These calculated values have been blurred a little, so none is exact

compound	symmetry	case	functional	remark	result
α-Al2O3	-	Ca on Al's site next to interstitial H	approximate HSE06	-	+1/0 charge-state transition energy above the VBM 0.85 eV
α-quartz SiO2	-	S on the O site beside Mg on the Si site	approximate HSE06	-	transition level for +2/0 relative to the VBM 2.78 eV
HfO2	Pca21	C in place of one O atom	approximate HSE06	the host may rearrange around C_O(+6); C_O(+6) may not be converged; the host may rearrange around C_O(+4)	transition level for +6/+4 relative to the VBM 2.33 eV